Surrogate-model predictions

estimated HSE06 hybrid DFT run on 2H-molybdenum disulfide, Li-Ta pair (Li_i–Ta_Mo) finished: complex binding energy (energy released on pairing) for Fermi level at the conduction band minimum = 0.37 eV
ML-estimated HSE06 hybrid DFT run on monoclinic zirconia (P21/c), Li-C pair (Li_i–C_Zr) finished: complex binding energy (energy released on pairing) for C_Zr^{•} + Li_i^{•} -> (C_Zr-Li_i)^{••} = 0.99 eV
estimated HSE06 hybrid DFT run on monoclinic HfO2 (P21/c), Al on Hf's site next to interstitial K finished: complex binding energy (energy released on pairing) for Al_Hf′ + K_i^{•} -> (Al_Hf-K_i)^{×} = 1.06 eV
surrogate HSE06 hybrid DFT run on beta-gallium oxide (C2/m), Cu-Cd pair (Cu_Ga–Cd_Ga) finished: complex binding energy (energy released on pairing) for Cd_Ga^{•} + Cu_Ga^{•} -> (Cd_Ga-Cu_Ga)^{••} = 0.19 eV
surrogate HSE06 hybrid DFT run on α-alumina, Ni-Hf pair (Ni_i–Hf_Al) finished: complex binding energy (energy released on pairing) for Hf_Al^{•} + Ni_i^{••} -> (Hf_Al-Ni_i)^{•••} = -0.89 eV
ML-predicted HSE06 hybrid DFT run on 4H-SiC (P63mc), Ga on Si's site next to Ni on C's site finished: complex binding energy (energy released on pairing) for Fermi level at the valence band maximum = 1.49 eV
surrogate HSE06 hybrid DFT run on wurtzite GaN (P63mc), Fe on Ga's site next to Hf on Ga's site finished: complex binding energy (energy released on pairing) for Fermi level in the middle of the gap = 0.09 eV
surrogate HSE06 hybrid DFT run on 2H-tungsten diselenide, Re-Ga pair (Re_W–Ga_Se) finished: complex binding energy (energy released on pairing) for Ga_Se′ + Re_W^{×} -> (Ga_Se-Re_W)′ = 1.09 eV
surrogate HSE06 hybrid DFT run on alpha-quartz silica (P3221), Cu-Mg pair (Cu_i–Mg_Si) finished: complex binding energy (energy released on pairing) for Fermi level at the valence band maximum = 0.81 eV
surrogate HSE06 hybrid DFT run on BN (F-43m), Ag on B's site next to interstitial Co finished: complex binding energy (energy released on pairing) for Ag_B′′ + Co_i^{•} -> (Ag_B-Co_i)′ = 2.38 eV
ML-predicted HSE06 hybrid DFT run on rock-salt magnesium oxide, In-Ga pair (In_Mg–Ga_Mg) finished: complex binding energy (energy released on pairing) for Fermi level at the valence band maximum = -0.42 eV
ML-estimated HSE06 hybrid DFT run on C (Fd-3m), Mg on C's site next to interstitial O finished: complex binding energy (energy released on pairing) for Mg_C′′ + O_i^{×} -> (Mg_C-O_i)′′ = 1.65 eV
surrogate HSE06 hybrid DFT run on zinc-blende ZnTe, Te-I pair (Te_i–I_Te) finished: complex binding energy (energy released on pairing) for Fermi level at the valence band maximum = -0.13 eV
surrogate HSE06 hybrid DFT run on wurtzite aluminum nitride (P63mc), N-In pair (N_i–In_Al) finished: complex binding energy (energy released on pairing) for Fermi level at the valence band maximum = -0.05 eV
ML-estimated HSE06 hybrid DFT run on IGZO (P2/m), O-Si pair (O_i–Si_In), an ordered alloy finished: complex binding energy (energy released on pairing) for neutral pair from neutral constituents = 0.72 eV
ML-predicted HSE06 hybrid DFT run on HfSiO4 (I41/amd), Ti on Hf's site next to interstitial N finished: complex binding energy (energy released on pairing) for neutral pair from neutral constituents = 0.65 eV
ML-predicted HSE06 hybrid DFT run on tetragonal strontium titanate (I4/mcm), O-Hf pair (O_Ti–Hf_Sr) finished: complex binding energy (energy released on pairing) for Fermi level at the host's own trapped hole's level = 0.32 eV
ML-predicted HSE06 hybrid DFT run on diamond-cubic Ge (Fd-3m), B on Ge's site next to interstitial Cu finished: complex binding energy (energy released on pairing) for B_Ge′ + Cu_i^{•} -> (B_Ge-Cu_i)^{×} = 0.39 eV
ML-predicted HSE06 hybrid DFT run on zinc-blende gallium arsenide (F-43m), Fe-Fe pair (Fe_i–Fe_Ga) finished: complex binding energy (energy released on pairing) for Fe_Ga^{×} + Fe_i^{•} -> (Fe_Ga-Fe_i)^{•} = 0.46 eV
ML-HSE06 hybrid DFT run on zinc-blende gallium phosphide, C-In pair (C_i–In_Ga) finished: complex binding energy (energy released on pairing) for neutral pair from neutral constituents = 0.18 eV
surrogate HSE06 hybrid DFT run on ordered Hf0.5Zr0.5O2 (Pc), Ta-Al pair (Ta_Zr–Al_Zr), an ordered alloy finished: complex binding energy (energy released on pairing) for Al_Zr^{×} + Ta_Zr^{•} -> (Al_Zr-Ta_Zr)^{•} = 0.18 eV
ML-predicted HSE06 hybrid DFT run on anatase titanium dioxide (I41/amd), H-C pair (H_i–C_O) finished: complex binding energy (energy released on pairing) for neutral pair from neutral constituents = 1.14 eV
ML-predicted HSE06 hybrid DFT run on zinc-blende SiGe (F-43m), S on Si's site next to a vacancy of Si, an ordered alloy finished: complex binding energy (energy released on pairing) for S_Si^{×} + Vac_Si′′ -> (S_Si-Vac_Si)′′ = 1.29 eV
ML-HSE06 hybrid DFT run on quartz-type germanium dioxide, S-Hf pair (S_O–Hf_Ge) finished: complex binding energy (energy released on pairing) for Fermi level in the middle of the gap = -0.24 eV
estimated HSE06 hybrid DFT run on cubic gallium antimonide, Zn-Y pair (Zn_Ga–Y_Ga) finished: complex binding energy (energy released on pairing) for Fermi level at the valence band maximum = 0.01 eV